Surrogate-model predictions

estimated r2SCAN+rVV10 run on fcc Au(110)/monoclinic Nb6C5(021) stack finished: separation work = 2.7 J/m2